A fitted model's guesses for real and hypothetical materials (not simulated directly)

[ML-r2SCAN] amorphous SiO2/HfO2 with a mixed-oxide dipole layer (50% Ce, 50% V) (remark: a learned potential made the glass; this method failed a lab check; the HfO2 is largely crystalline): threshold voltage shift = -0.439 V
[ML-r2SCAN] amorphous SiO2/HfO2 with a mixed-oxide dipole layer (75% B, 25% Be) (remark: a learned potential made the glass; this method failed a lab check; the HfO2 is largely crystalline): threshold voltage shift = -0.054 V
[ML-r2SCAN] amorphous SiO2/HfO2 with a mixed-oxide dipole layer (75% Th, 25% Sn) (remark: a learned potential made the glass; this method failed a lab check; the HfO2 is largely crystalline): threshold voltage shift = -0.326 V
[ML-r2SCAN] amorphous SiO2/HfO2 with a mixed-oxide dipole layer (75% P, 25% Sm) (remark: a learned potential made the glass; this method failed a lab check; the HfO2 is largely crystalline): threshold voltage shift = -0.457 V
[ML-r2SCAN] amorphous SiO2/HfO2 with an oxide layer of 75% Ag and 25% Ta (remark: a learned potential made the glass; this method failed a lab check; the HfO2 is largely crystalline): threshold voltage shift = -0.857 V
[ML-r2SCAN] amorphous SiO2/HfO2 with an oxide layer of 50% Ce and 50% W (remark: a learned potential made the glass; this method failed a lab check; the HfO2 is largely crystalline): threshold voltage shift = -0.474 V
[ML-r2SCAN] amorphous SiO2/HfO2 with a mixed-oxide dipole layer (75% Sc, 25% Pm) (remark: a learned potential made the glass; this method failed a lab check; the HfO2 is largely crystalline): threshold voltage shift = -0.244 V
[ML-r2SCAN] amorphous SiO2/HfO2 with an oxide layer of 75% Be and 25% Sr (remark: a learned potential made the glass; this method failed a lab check; the HfO2 is largely crystalline): threshold voltage shift = -0.315 V